Predictions of a model fitted to DFT for real and hypothetical materials (not simulated directly).

* junction between Hg0.3125Cd0.125Mg0.5625S0.4375Se0.5625 and AlAs grown on AlAs0.4375Sb0.5625(110): ML-HSE06+SOC (remark: this method failed a lab check) valence band lineup (Hg0.3125Cd0.125Mg0.5625S0.4375Se0.5625 measured from AlAs) -0.98 eV
* junction between AlSb0.375P0.625 and Ga0.6875In0.3125As grown on AlP0.5625Sb0.4375(001): ML-HSE06+SOC (remark: this method failed a lab check) valence band lineup (AlP0.625Sb0.375 measured from In0.3125Ga0.6875As) -0.18 eV
* junction between In0.125Al0.875As0.25Sb0.75 and InP grown on InAs(001): ML-HSE06+SOC (remark: this method failed a lab check) valence band lineup (In0.125Al0.875As0.25Sb0.75 measured from InP) 0.41 eV
* Zn0.6875Cd0.3125Se0.8125Te0.1875/AlAs0.75P0.25 on InP(001): ML-HSE06+SOC (remark: this method failed a lab check) valence band lineup (Zn0.6875Cd0.3125Se0.8125Te0.1875 measured from AlAs0.75P0.25) -0.21 eV
* MgSe0.25Te0.75/Hg0.6875Zn0.3125Te on CdTe(110): ML-HSE06+SOC (remark: this method failed a lab check) valence band lineup (MgSe0.25Te0.75 measured from Hg0.6875Zn0.3125Te) -1.06 eV
* junction between Ga0.1875In0.8125As and AlSb grown on AlAs0.375Sb0.625(001): ML-HSE06+SOC (remark: this method failed a lab check) valence band lineup (In0.8125Ga0.1875As measured from AlSb) -0.34 eV
* junction between In0.25Ga0.75As0.4375P0.5625 and Ga0.125In0.875P grown on GaAs(001): ML-HSE06+SOC (remark: this method failed a lab check) valence band lineup (In0.25Ga0.75As0.4375P0.5625 measured from In0.875Ga0.125P) 0.11 eV
* GaAs0.4375Sb0.5625/AlSb on InP(001): ML-HSE06+SOC (remark: this method failed a lab check) valence band lineup (GaAs0.4375Sb0.5625 measured from AlSb) 0.05 eV
* ZnS0.3125Se0.5Te0.1875/Ge on Ge(110): ML-HSE06+SOC (remark: this method failed a lab check) valence band lineup (ZnS0.3125Se0.5Te0.1875 measured from Ge) -1.33 eV
* junction between GaAs and InSb0.4375P0.5625 grown on GaAs0.6875Sb0.3125(001): ML-HSE06+SOC (remark: this method failed a lab check) valence band lineup (GaAs measured from InP0.5625Sb0.4375) -0.44 eV
* junction between Al0.0625Ga0.9375As0.125Sb0.875 and InP0.75As0.25 grown on ZnTe(001): ML-HSE06+SOC (remark: this method failed a lab check) valence band lineup (Al0.0625Ga0.9375As0.125Sb0.875 measured from InAs0.25P0.75) 0.73 eV
* junction between AlP0.625As0.375 and In0.1875Ga0.8125As0.6875P0.3125 grown on GaAs(001): ML-HSE06+SOC (remark: this method failed a lab check) valence band lineup (AlAs0.375P0.625 measured from In0.1875Ga0.8125As0.6875P0.3125) -0.67 eV
* junction between Cd0.5Mg0.5S0.9375Se0.0625 and GaAs grown on AlAs0.875P0.125(001): ML-HSE06+SOC (remark: this method failed a lab check) valence band lineup (Cd0.5Mg0.5S0.9375Se0.0625 measured from GaAs) -1.81 eV
* junction between Ga0.4375In0.5625As and Al0.6875Ga0.3125As0.375Sb0.625 grown on Ge(110): ML-HSE06+SOC (remark: this method failed a lab check) valence band lineup (In0.5625Ga0.4375As measured from Al0.6875Ga0.3125As0.375Sb0.625) -0.29 eV
* In0.5625Al0.1875Ga0.25P/Ge on GaAs(001): ML-HSE06+SOC (remark: this method failed a lab check) valence band lineup (In0.5625Al0.1875Ga0.25P measured from Ge) -1.08 eV
* Al0.9375Ga0.0625As0.625Sb0.375/In0.1875Al0.3125Ga0.5As on InP(001): ML-HSE06+SOC (remark: this method failed a lab check) valence band lineup (Al0.9375Ga0.0625As0.625Sb0.375 measured from In0.1875Al0.3125Ga0.5As) 0.00 eV
* junction between In0.9375Ga0.0625As0.9375Sb0.0625 and Hg0.3125Cd0.6875S0.375Se0.625 grown on InP0.75Sb0.25(110): ML-HSE06+SOC (remark: this method failed a lab check) valence band lineup (In0.9375Ga0.0625As0.9375Sb0.0625 measured from Hg0.3125Cd0.6875S0.375Se0.625) 0.81 eV
* junction between GaAs and Ga0.4375In0.5625As grown on In0.25Al0.75As(001): ML-HSE06+SOC (remark: this method failed a lab check) valence band lineup (GaAs measured from In0.5625Ga0.4375As) -0.03 eV
* junction between In0.8125Ga0.1875As0.5625P0.4375 and Ga0.25Al0.75Sb grown on InP(001): ML-HSE06+SOC (remark: this method failed a lab check) valence band lineup (In0.8125Ga0.1875As0.5625P0.4375 measured from Al0.75Ga0.25Sb) -0.71 eV
* junction between Mg0.5Cd0.5Te and Cd0.5Hg0.5Te grown on MgTe(001): ML-HSE06+SOC (remark: this method failed a lab check) valence band lineup (Cd0.5Mg0.5Te measured from Hg0.5Cd0.5Te) -0.61 eV
* In0.4375Ga0.5625P/Al0.6875Ga0.3125As0.625P0.375 on GaAs(001): ML-HSE06+SOC (remark: this method failed a lab check) valence band lineup (In0.4375Ga0.5625P measured from Al0.6875Ga0.3125As0.625P0.375) 0.03 eV
* junction between Ge0.375Si0.625 and Al0.1875In0.8125As grown on InP(001): ML-HSE06+SOC (remark: this method failed a lab check) valence band lineup (Si0.625Ge0.375 measured from In0.8125Al0.1875As) 0.27 eV
* In0.8125Al0.1875P/CdSe on In0.25Ga0.75As(001): ML-HSE06+SOC (remark: this method failed a lab check) valence band lineup (In0.8125Al0.1875P measured from CdSe) 0.11 eV
* junction between Sn0.0625Si0.9375 and Ge0.59375Si0.40625 grown on GaAs(001): ML-HSE06+SOC (remark: this method failed a lab check) valence band lineup (Si0.9375Sn0.0625 measured from Si0.40625Ge0.59375) -0.23 eV
* MgSe0.5Te0.5/CdSe on ZnTe(001): ML-HSE06+SOC (remark: this method failed a lab check) valence band lineup (MgSe0.5Te0.5 measured from CdSe) 0.00 eV
* junction between Al0.5625Ga0.4375As0.625Sb0.375 and In0.25Al0.75As0.375Sb0.625 grown on GaSb(110): ML-HSE06+SOC (remark: this method failed a lab check) valence band lineup (Al0.5625Ga0.4375As0.625Sb0.375 measured from In0.25Al0.75As0.375Sb0.625) 0.07 eV
* junction between In0.125Al0.4375Ga0.4375Sb and Cd0.5625Hg0.4375Se grown on InAs(001): ML-HSE06+SOC (remark: this method failed a lab check) valence band lineup (In0.125Al0.4375Ga0.4375Sb measured from Hg0.4375Cd0.5625Se) 0.94 eV
* junction between Ge0.46875Si0.53125 and ZnSe0.75S0.25 grown on Ge(110): ML-HSE06+SOC (remark: this method failed a lab check) valence band lineup (Si0.53125Ge0.46875 measured from ZnS0.25Se0.75) 1.30 eV
* junction between In0.25Al0.5625Ga0.1875N and Al0.6875In0.3125N grown on AlN(0001): ML-HSE06+SOC (remark: this method failed a lab check) valence band lineup (In0.25Al0.5625Ga0.1875N measured from In0.3125Al0.6875N) -0.09 eV
* junction between Ga0.375In0.625P and MgTe0.125S0.875 grown on Ge(110): ML-HSE06+SOC (remark: this method failed a lab check) valence band lineup (In0.625Ga0.375P measured from MgS0.875Te0.125) 1.18 eV
* junction between GaSb0.6875As0.3125 and Al0.3125In0.6875As grown on GaAs(001): ML-HSE06+SOC (remark: this method failed a lab check) valence band lineup (GaAs0.3125Sb0.6875 measured from In0.6875Al0.3125As) 0.78 eV
* junction between In0.6875Ga0.3125As0.5625P0.4375 and GaP0.1875As0.8125 grown on InP(001): ML-HSE06+SOC (remark: this method failed a lab check) valence band lineup (In0.6875Ga0.3125As0.5625P0.4375 measured from GaAs0.8125P0.1875) -0.29 eV